Approximate values: calculated results with some random noise added.

Question: For substitutional In on Ge or Si sites at the Si<sub>0.5</sub>Ge<sub>0.5</sub>/Ge(001) interface (areal density 0.78 × 10¹⁴ cm⁻²) (remark: the alloy is an ordered stand-in), what is the segregation energy (from the interior of Ge) in approximate r²SCAN? Answer: 0.0 eV.
The predicted partition energy (inside Ge less inside Si) for the Ge/Si(110) heterojunction with C on an interfacial Ge or Si site (areal density 1.59 × 10¹⁴ cm⁻²), using approximate HSE06, is about 0.25 eV.
Using approximate HSE06, we find that the metastable transition level below conduction band (0/-1) for a nearest-neighbor Lu<sub>Hf</sub>–S<sub>O</sub> pair in baddeleyite-type hafnia (remark: a level of Lu_Hf–S_O may be missing) is about 3.90 eV.
The hole barrier from the first layer into the second obtained with approximate HSE06 + spin-orbit coupling for the junction between GaSb and In<sub>0.5625</sub>Ga<sub>0.4375</sub>As<sub>0.625</sub>Sb<sub>0.375</sub>, coherently strained to (001)-oriented GaSb is 0.30 eV.
Our approximate PBE0 estimate of the binding energy (positive if they attract) (La_Hf(-1) + S_O(0) → La_Hf–S_O(-1)) for La on Hf's site next to S on O's site in monoclinic HfO2 (P21/c) (remark: a level of La_Hf–S_O may be missing) is 0.51 eV.
Here the partition energy (inside Ge less inside Si) for the Ge/Si(110) heterojunction with In on an interfacial Ge or Si site (areal density 1.59 × 10¹⁴ cm⁻²) is given by approximate HSE06 as -0.48 eV.
Using approximate HSE06, we find that the migration barrier (along [0 1 0]) for interstitial Si (Si<sub>i</sub>) diffusion in aluminum oxide (No. 12, θ-phase, charge state 0) is 0.27 eV.
The approximate r2SCAN with HSE06 band edges value of the hole barrier for 6H-SiC (0001) covered by PtGa<sub>2</sub> (remark: this method failed its lab check) is 1.69 eV.
In approximate HSE06, the partition energy (inside GaAs less inside Ge) associated with interstitial copper at the interface of GaAs grown on (110)-oriented germanium (areal density 1.46 × 10¹⁴ cm⁻²) (remark: another sort of site lies lower) is 0.3 eV.
Turning to orthorhombic Ba<sub>2</sub>ZnSb<sub>2</sub> (110) covered by trigonal SnSe<sub>2</sub> (0001), the approximate r2SCAN+rVV10 with HSE06 band edges valence offset (film less substrate) amounts to -1.0 eV.
For a nearest-neighbor Al<sub>Si</sub>–C<sub>Si</sub> pair in low quartz (silica), we find the approximate HSE06 binding energy (positive if they attract) (between neutral defects) to be about 1.29 eV.
[approximate HSE06] The segregation energy (from the interior of Si) for Cu as an interstitial at the interface of Si on Si0.75Ge0.25(001) (1.66×10¹⁴ per cm²) (remark: the alloy is an ordered stand-in) is -0.08 eV.
Within approximate dielectric-dependent hybrid + spin-orbit coupling, the hole barrier from the first layer into the second for Ca0.5Pb0.5Zr0.25Ge0.75O3/LaAl0.75Y0.25O3 on LaAl0.75Y0.25O3(001) comes to about 1.14 eV.
The value we adopt for the approximate r²SCAN segregation energy at the deepest site of gold containing dissolved germanium at 650 kelvin is -0.4 eV.
For Hf5Si3 on AlGaN2(0001) (remark: this method failed its lab check), approximate r2SCAN with HSE06 band edges gives the hole barrier as about 3.43 eV.
Based on approximate r²SCAN, the segregation energy (from the interior of Si) for As in place of Ge or Si at the interface of Si0.5Ge0.5 on Si(001) (1.69×10¹⁴ per cm²) (remark: the alloy is an ordered stand-in) is estimated at about 0.05 eV.
The short answer is that the approximate r²SCAN unrelaxed work of separation for a-HfO<sub>2</sub> with a crystalline MoTaN<sub>2</sub> metal gate, with 2 interfacial O atoms per nm² (remark: a learned potential made the glass) is about 3.7 J/m².
